These calculated values have been blurred a little, so none is exact.

Using approximate HSE06, we find that the migration energy barrier E_m parallel to the (0 0 1) plane for interstitial He diffusion in tetragonal tin monoxide (charge state 0) is about 0.36 eV.
For Pd migration by the interstitial mechanism in GaSb (F-43m, zinc-blende, charge 0), the migration barrier in all three dimensions at the approximate HSE06 level of theory is 0.22 eV.
In this work, the migration energy barrier along the [1 0 1] direction for interstitial Co diffusion in monoclinic hafnium oxide (charge state +2, unpaired electrons: 1) (remark: If the spin changes on the way, to 3 unpaired electrons, the barrier in r2SCAN could be as low as 3.10 eV; If the spin changes on the way, to 3 unpaired electrons, the barrier in HSE06 could be as low as 2.89 eV) at the approximate HSE06 level is about 3.33 eV.
The short answer is that the approximate r2SCAN migration barrier in all three dimensions for Ta-vacancy-assisted migration of Ta-site Ru in rock-salt tantalum carbide (remark: The lowest form has the vacancy as far from the guest as the definition allows, so they may repel, and be kept together only by the definition) is about 5.10 eV.
We report the approximate r2SCAN migration barrier in all three dimensions for B-vacancy-assisted migration of B-site Y in zinc-blende boron nitride (charge state -3) as 4.6 eV.
As for interstitial Ge diffusion in magnesium oxide (charge state +2), the migration barrier in all three dimensions with approximate HSE06 comes out at 1.58 eV.
For interstitial Pd diffusion in rhombohedral lanthanum aluminate (charge state +2), the approximate r2SCAN migration barrier in all three dimensions is about 3.04 eV.
The migration barrier in all three dimensions obtained with approximate HSE06 for vanadium migration by the interstitial mechanism in SiC (F-43m, 3C, charge +2, unpaired electrons: 3) (remark: If the spin changes on the way, to 1 unpaired electrons, the barrier in r2SCAN could be as low as 2.49 eV; If the spin changes on the way, to 1 unpaired electrons, the barrier in HSE06 could be as low as 2.58 eV) is 3.3 eV.
Result for S-vacancy-assisted migration of S-site Cl in zinc-blende ZnS (charge state +3) (remark: The guest and the vacancy have formal charges of one sign, so they may repel, and be kept together only by the definition), approximate HSE06 level, migration barrier in all three dimensions: 1.34 eV.
For interstitial Pd diffusion in α-quartz germanium dioxide (charge state +2), we find the approximate r2SCAN migration energy barrier along the [0 0 1] direction to be 0.9 eV.
In approximate HSE06, the migration energy barrier E_m parallel to the (0 0 1) plane associated with interstitial Zn diffusion in gallium nitride (charge state +2) is 0.8 eV.
The short answer is that the approximate HSE06 migration barrier in all three dimensions for interstitial B diffusion in gallium phosphide (charge state -1) is 0.9 eV.
This section concerns interstitial Zr diffusion in zinc oxide (charge state +4) (remark: In r2SCAN another form that isn't compact lies up to 0.4 eV below the one that the barrier counts from), whose migration energy barrier E_m parallel to the (0 0 1) plane in approximate r2SCAN is about 1.19 eV.
Checked the approximate HSE06 migration energy barrier E_m parallel to the (0 0 1) plane for Hf migration by the interstitial mechanism in WS2 (P63/mmc, bulk 2H, charge 0) (remark: In r2SCAN a form with the displaced host atom further from the guest, or the host further rearranged, lies up to 0.2 eV below the lowest compact form; If the spin changes on the way, to 2 unpaired electrons, the barrier in r2SCAN could be as low as 0.64 eV; If the spin changes on the way, to 2 unpaired electrons, the barrier in HSE06 could be as low as 0.69 eV) and got about 1.0 eV.
